Estimates, from a fitted model

ML-estimated formation enthalpy [eV/atom]:
BGdO8Ta2 = -3.23
Fe3I3O13Pb10 = -1.20
CEu3 = -0.18
LiTm = 0.02
AlI = -0.49
Pt2SCl2 = -0.49
Co2InV = -0.08
CoI3 = -0.26
AlBr3H12O6 = -1.21
Gd2P4Zn3 = -0.94
GdO = -3.13
Cl10Cs3SSb2Tm = -1.74
NaNdO2 (#14) = -2.97
FeI3 = -0.30
In3Ta5 = -0.05
MoTe2Ir2Cl2O9 = -1.15
IrSi2 = -0.50
BrLiO4 = -0.41
Si5Ti6 = -0.82
O25Se9SnZn6 = -1.26
FeH3 = 0.08
Al3Co = -0.40
CaO8PbSe3 = -1.43
Li9In4Br3O9 = -2.01